Predictions of a model fitted to DFT for materials that may not exist:

The (001) face of C₁₆H₂₀Cl₂FeMnN₆O₂ (P-1, triclinic) (from the bulk band edges) was studied in ML-HSE06 hybrid DFT, where its IP equals 5.62 eV. The (101) face of Ba₃CrO₅ (P4/ncc, tetragonal) (from the bulk band edges) was studied in ML-r2SCAN meta-GGA, where its IP equals 3.25 eV. The (131) surface of Bi2MgO4 (C2/m) (from the bulk band edges) was studied in ML-HSE06 hybrid DFT, where its IP equals 5.96 eV. The (11-1) face of SrZr₅O₁₁ (P2₁/c, monoclinic) (from the bulk band edges) was studied in ML-HSE06 hybrid DFT, where its IP equals 7.39 eV. Within ML-r2SCAN+rVV10, the (210) face of Sr₃InAs₃ (Pnma, orthorhombic) (from the bulk band edges) is found to have an IP of 3.41 eV. The (130) face of germanium monosulfide (Cmc2₁, orthorhombic) (from the bulk band edges) was studied in ML-HSE06 hybrid DFT, where its IP equals 5.35 eV. The (100) face of Sr₃AsP (P2₁/c, monoclinic) (from the bulk band edges) was studied in ML-r2SCAN meta-GGA, where its IP equals 3.17 eV. Within ML-r2SCAN meta-GGA, the (11-20) face of KAl₂SnBi₃ (R3m, rhombohedral) (from the bulk band edges) is found to have an IP of 4.10 eV. The (110) face of yttrium molybdate (Pbcn, orthorhombic) (from the bulk band edges) was studied in ML-HSE06 hybrid DFT, where its IP equals 9.81 eV. Within ML-r2SCAN meta-GGA, the (1-10) face of Y₂TiCuMoO₉ (P1, triclinic) (from the bulk band edges) is found to have an IP of 6.48 eV. Within ML-HSE06 hybrid DFT, the (010) face of Na₂KAlF₆ (P2₁/c, monoclinic) (from the bulk band edges) is found to have an IP of 9.88 eV. Within ML-HSE06 hybrid DFT, the (010) surface of C22H40N4 (P-1) (from the bulk band edges) is found to have an IP of 4.83 eV. The (001) face of Cu₂MgSiS₄ (I-42m, tetragonal) (from the bulk band edges) was studied in ML-r2SCAN meta-GGA, where its IP equals 4.99 eV. The (10-1) face of YRuO₄ (P2₁/c, monoclinic) (from the bulk band edges) was studied in ML-r2SCAN meta-GGA, where its IP equals 6.19 eV. The (011) face of GaAsS₄ (Immm, orthorhombic) (from the bulk band edges) was studied in ML-r2SCAN+rVV10, where its IP equals 6.22 eV. Within ML-r2SCAN+rVV10, the (111) face of potassium chloride (Cmcm, orthorhombic) (from the bulk band edges) is found to have an IP of 6.60 eV.